{"compound": "CsRbPdSe2", "space_group": "Imm2", "method": "ML-r2SCAN", "r2SCAN-BTE orientationally averaged lattice thermal conductivity at 300 K in the isotopically pure limit [W/m-K]": 1.52}